Surrogate-model predictions

With ML-estimated r²SCAN+rVV10, we obtain for TbAs(100) [Fm-3m] deposited on LuPO4(110) [I4_1/amd] (remark: this method failed a lab check: work of separation) a work of separation per unit area of 0.69 J/m². With ML-estimated r²SCAN+rVV10, we obtain for Ni(111) [Fm-3m] deposited on BaPbO3(100) [Imma] (remark: this method failed a lab check: work of separation) a work of separation per unit area of 2.89 J/m². With ML-estimated r²SCAN+rVV10, we obtain for ZrC(100) [Fm-3m] deposited on Co2B(110) [I4/mcm] a work of separation per unit area of 4.28 J/m². Calculations on La2O2S(01-11) [P-3m1] deposited on LaBO3(100) [Pnma] with ML-estimated r²SCAN+rVV10 yield a work of separation per unit area of 0.91 J/m².